Surrogate-model predictions

ML-estimated r2SCAN+rVV10 predicts that TaAs2(20-1) (C2/m) on a Li3N(11-20) (P6/mmm) substrate (remark: this method failed a lab check: work of separation) has a work of separation (WoS) of 1.7 J/m².
ML-estimated r2SCAN+rVV10 predicts that P63/mmc Re(0001) on Pm-3m ThRh3(100) has a work of separation (WoS) of 5 J/m².
ML-estimated r2SCAN+rVV10 predicts that P-421m BaS3(001) on Pn-3m SiC2N4(100) has a work of separation (WoS) of 1.3 J/m².
ML-estimated r2SCAN+rVV10 predicts that Sc4C3(110) (I-43d) on a GaSb(110) (F-43m) substrate has a work of separation (WoS) of 2.2 J/m².
ML-estimated r2SCAN+rVV10 predicts that Pm-3m TiRe(100) on P-6m2 NbN(10-10) has a work of separation (WoS) of 3.5 J/m².
ML-estimated r2SCAN+rVV10 predicts that P21/c Pd7Se2(100) on Fm-3m Li2O(111) (remark: this method failed a lab check: work of separation) has a work of separation (WoS) of 0.7 J/m².
ML-estimated r2SCAN+rVV10 predicts that Pca21 ZrO2(100) on I4/mmm Ca4P2O(001) has a work of separation (WoS) of 1 J/m².
ML-estimated r2SCAN+rVV10 predicts that a Co(0001) coating on CaSnO3(001) (orthorhombic perovskite type) (remark: this method failed a lab check: a work of adhesion's change between two substrates) has an interfacial cleavage energy of 2.1 J/m².
ML-estimated r2SCAN+rVV10 predicts that Mo3B2(201) (P4/mbm) on a CrSi2(10-10) (P6_222) substrate (remark: this method failed a lab check: work of separation) has a work of separation (WoS) of 4.5 J/m².
ML-estimated r2SCAN+rVV10 gives Pm-3m Pd3Sn(111) on Pm-3n Mo3Si(110) a work of separation (WoS) of 3.7 J/m².
ML-estimated r2SCAN+rVV10 gives ThNi2(0001) (P6/mmm) on an Ag(110) (Fm-3m) substrate a work of separation (WoS) of 2.6 J/m².
ML-estimated r2SCAN+rVV10 gives NbSe2(0001) (P6_3/mmc) on a CaPtO3(001) (Cmcm) substrate (remark: this method failed a lab check: work of separation) a work of separation (WoS) of 0.5 J/m².
ML-estimated r2SCAN+rVV10 gives P63/mmc Dy(10-11) on Pm-3m CoAl(110) a work of separation (WoS) of 3.2 J/m².
ML-estimated r2SCAN+rVV10 gives Fd-3m LaRh2(110) on Pna21 ZnGeN2(010) (remark: this method failed a lab check: work of separation) a work of separation (WoS) of 2.5 J/m².
ML-estimated r2SCAN+rVV10 predicts that P6/mmm FeSn(20-21) on Pmn21 Cu2CdSiSe4(010) (remark: this method failed a lab check: work of separation) has a work of separation (WoS) of 0.8 J/m².
ML-estimated r2SCAN+rVV10 gives Ta(100) (Im-3m) on a Zn(0001) (P6_3/mmc) substrate a work of separation (WoS) of 3.2 J/m².